Machine-learning estimates for possibly hypothetical materials (not calculations)

crystal & space group & theory & electron mass (in the ab plane) [m_e] \\
\hline
Br8 Ge1 Re3 & R$\bar{3}$m, no. 166 & ML-r2SCAN+rVV10 & 6.3 \\
Al2 Hf6 N10 P1 Tl3 & P$\bar{4}$2m, no. 111 & ML-r2SCAN & 0.41 \\
Bi3 K4 O12 Sb1 & R3, no. 146 & ML-r2SCAN+U & 0.44 \\
As4 Cs6 La2 O21 Ta2 & P$\bar{3}$m1, no. 164 & ML-r2SCAN & 0.81 \\
Pd3Sb4O6F6 & R3m & ML-r2SCAN+U & 1.90 \\
In1 Sb1 Se2 Te1 & R3m, no. 160 & ML-r2SCAN+rVV10 & 0.233 \\
Cl2 H1 U1 & P6$_3$/mmc, no. 194 & ML-r2SCAN+rVV10 & 5.0 \\
La3MnAlSe7 & P63 & ML-r2SCAN+rVV10 & 10.9 \\
Cs2 O6 Pb1 Se2 & R$\bar{3}$m, no. 166 & ML-r2SCAN & 0.47 \\
KPaOSe2 & P4/mmm & ML-r2SCAN & 4.9 \\
Br8 Fr1 Rb1 Tl2 & P$\bar{3}$m1, no. 164 & ML-r2SCAN+rVV10 & 0.46 \\
As1 Ca2 I3 Sr1 & P4/mmm, no. 123 & ML-r2SCAN+rVV10 & 0.45 \\